Surrogate-model predictions

{"formula": "Ce(111) on RuB2(110) (ruthenium diboride structure)", "xc": "estimated r2SCAN+rVV10", "remark": "this method has passed no lab check, and failed one on pairs that react", "work of separation [J/m^2]": 3.76}
{"formula": "I4/mcm CuAl2(110) on P6222 TaGe2(0001)", "xc": "estimated r2SCAN+rVV10", "work of separation [J/m^2]": 2.85}
{"formula": "P4/mmm NbIr(110) on P21/c Ba2Bi2O5(100)", "xc": "estimated r2SCAN+rVV10", "remark": "this method failed a lab check: work of separation", "work of separation [J/m^2]": 1.86}
{"formula": "Pm-3m SrTl(100) on Fd-3m Si(111)", "xc": "estimated r2SCAN+rVV10", "remark": "this method failed a lab check: work of separation", "work of separation [J/m^2]": 2.43}